Machine-learning estimates, not calculations

ML-predicted r2SCAN+rVV10 gives CuPd(110) in contact with zircon-type HfSiO4(100) (remark: this method failed a lab check: a work of adhesion's change between two substrates) a work of separation of 1.02 J/m². ML-predicted r2SCAN+rVV10 gives R-3m LiPb(01-12) on Fd-3m Lu2Ti2O7(110) (remark: this method failed a lab check: work of separation) a work of separation of 0.94 J/m². ML-predicted r2SCAN+rVV10 predicts that Pm-3m TbMg(100) on P63/mmc Zr(0001) has a work of separation of 2.65 J/m². ML-predicted r2SCAN+rVV10 predicts that Im-3m W(111) on top of Im-3m K(111) has a work of separation of 1.25 J/m². ML-predicted r2SCAN+rVV10 gives Fm-3m PbSe(111) on I41/a CaWO4(112) a work of separation of 0.32 J/m². ML-predicted r2SCAN+rVV10 predicts that Pm-3m VTc(110) on C2/c BiO2(111) (remark: this method failed a lab check: work of separation) has a work of separation of 6.26 J/m². ML-predicted r2SCAN+rVV10 gives I4/mmm TiAl3(001) on R-3m RbLuS2(0001) (remark: this method failed a lab check: work of separation) a work of separation of 0.35 J/m². ML-predicted r2SCAN+rVV10 predicts that Im-3m Li(100) on top of Fd-3m LuIr2(110) has a work of separation of 2.85 J/m². ML-predicted r2SCAN+rVV10 predicts that Os(0001) in contact with molybdenum disilicide-type MoSi2(001) (remark: this method has passed no lab check, and failed one on pairs that react) has a work of separation of 4.74 J/m². ML-predicted r2SCAN+rVV10 gives Pm-3m SrTl(110) on top of P6_3/mmc PdTe(10-10) a work of separation of 1.5 J/m². ML-predicted r2SCAN+rVV10 gives Fm-3m SrF2(111) on top of I-42d ZnSnP2(110) a work of separation of 0.29 J/m². ML-predicted r2SCAN+rVV10 gives Fm-3m YH2(111) on top of Pmmn Cu3Sn(100) a work of separation of 1.63 J/m². ML-predicted r2SCAN+rVV10 predicts that Fm-3m InTe(111) on top of Pna2_1 CdP2(100) (remark: this method failed a lab check: work of separation) has a work of separation of 0.67 J/m². ML-predicted r2SCAN+rVV10 predicts that Fm-3m AgCl(110) on top of Pnma PbCl2(100) has a work of separation of 0.4 J/m². ML-predicted r2SCAN+rVV10 predicts that Pm-3m YbIn(110) on R-3m SnSb2Te4(0001) (remark: this method failed a lab check: work of separation) has a work of separation of 1.03 J/m². ML-predicted r2SCAN+rVV10 predicts that P4_2/mnm CrO2(110) on top of P6_3/mmc Mo2GaC(10-12) has a work of separation of 2.42 J/m². ML-predicted r2SCAN+rVV10 gives P6/mmm TiB2(0001) on top of I4/mmm Pt2Si(112) a work of separation of 4.77 J/m². ML-predicted r2SCAN+rVV10 gives R-3m PtTe(0001) on top of Pm-3m MgAu(111) a work of separation of 1.08 J/m². ML-predicted r2SCAN+rVV10 predicts that Im-3m Ta(111) on top of Pm-3m KZnF3(100) (remark: this method failed a lab check: work of separation) has a work of separation of 2.48 J/m². ML-predicted r2SCAN+rVV10 predicts that F-43m TmNiSb(110) on top of Pm-3m BaZrO3(110) has a work of separation of 1.84 J/m². ML-predicted r2SCAN+rVV10 predicts that P6_3/mcm Ti5Si3(10-10) on top of Pm-3m YPd3(111) has a work of separation of 3.49 J/m². ML-predicted r2SCAN+rVV10 gives Fm-3m YSb(100) on top of Imm2 Cu2GeTe3(010) a work of separation of 0.71 J/m². ML-predicted r2SCAN+rVV10 predicts that P6_3/mmc Tl(0001) on top of Pm-3m HoTl(111) has a work of separation of 1.36 J/m². ML-predicted r2SCAN+rVV10 gives Im-3m Fe(110) on top of P2/c MgWO4(010) (remark: this method failed a lab check: work of separation) a work of separation of 1.03 J/m². ML-predicted r2SCAN+rVV10 predicts that Pm-3n V3Sb(110) on top of P6_3/mmc BaAgSb(10-10) (remark: this method failed a lab check: work of separation) has a work of separation of 1.75 J/m². ML-predicted r2SCAN+rVV10 predicts that Pa-3 PdSb2(111) on top of R-3m MgB9N(0001) (remark: this method failed a lab check: work of separation) has a work of separation of 2.08 J/m². ML-predicted r2SCAN+rVV10 gives Fd-3m PrPt2(110) on top of Fd-3m Si(110) (remark: this method failed a lab check: work of separation) a work of separation of 3.2 J/m². ML-predicted r2SCAN+rVV10 predicts that Al3Sc(111) on ZnWO4(010) (wolframite structure) (remark: this method failed a lab check: a work of adhesion's change between two substrates) has a work of separation of 1.28 J/m². ML-predicted r2SCAN+rVV10 predicts that Pm-3m TbZn(110) on P4/mbm Mo3B2(201) has a work of separation of 3.57 J/m². ML-predicted r2SCAN+rVV10 gives Hf(0001) in contact with Co2Si-type Ni2Si(101) (remark: this method has passed no lab check, and failed one on pairs that react) a work of separation of 4.46 J/m². ML-predicted r2SCAN+rVV10 gives F-43m CuI(110) on top of P4_2/mnm MgF2(110) a work of separation of 0.21 J/m². ML-predicted r2SCAN+rVV10 predicts that Im-3m W(111) on Fm-3m DyH2(111) has a work of separation of 2.71 J/m².